Machine-learning estimates, not calculations

{"compound": "CoSi2(111)/WB(001)", "method": "estimated r2SCAN+rVV10", "ideal work of separation (W_sep) [J/m^2]": 3.4}
{"compound": "Ir(111)/HfB12(111)", "method": "estimated r2SCAN+rVV10", "ideal work of separation (W_sep) [J/m^2]": 5.9}